# Values estimated by a neural network for materials that may not exist (not first-principles results)

- SnGeS3 (space group P2_1/c), Ga dopant on a Sn site, under the most favorable growth conditions for the defect: ML-r²SCAN+rVV10 with HSE06 band edges (remark: further charges may be stable) defect formation energy E^f for a mid-gap Fermi level 1.00 eV
- zinc metagermanate (ZnGeO3) (space group R-3), N dopant on an O site, under the most favorable growth conditions for the defect: ML-r²SCAN with HSE06 band edges (remark: further charges may be stable) defect formation energy E^f for a mid-gap Fermi level 2.79 eV
- Hf2Pd2AlSb (space group I-42d), Pd vacancy, under the most favorable growth conditions for the defect: ML-r²SCAN with HSE06 band edges (remark: further charges may be stable) defect formation energy E^f for a mid-gap Fermi level 1.95 eV
- LaGaTe2 (space group P2_1/m), Cu dopant on a La site, under the most favorable growth conditions for the defect: ML-r²SCAN with HSE06 band edges (remark: further charges may be stable) defect formation energy E^f for a mid-gap Fermi level 1.22 eV
- NbS4 (space group C2/c), Se on S's site, in the growth that favours it most: ML-r²SCAN+rVV10 with HSE06 band edges (remark: further charges may be stable) defect formation energy E^f for a mid-gap Fermi level 0.13 eV
- AlSiCN (space group Pca2_1), C self-interstitial, under the most favorable growth conditions for the defect: ML-r²SCAN with HSE06 band edges (remark: further charges may be stable) defect formation energy E^f for a mid-gap Fermi level 5.76 eV
- Sr3Hf2Ge3Te3O7 (space group Pnnn), interstitial Co: an ML model of the study of a defect (r²SCAN, against HSE06's band edges) (remark: further charges may be stable) formation energy of the defect with the Fermi level at mid-gap, under growth conditions that favour it 2.11 eV
- manganese(II) telluride (MnTe) (space group P6_3/mmc), Te self-interstitial, under the most favorable growth conditions for the defect: ML-r²SCAN+rVV10 with HSE06 band edges (remark: further charges may be stable) defect formation energy E^f for a mid-gap Fermi level 2.71 eV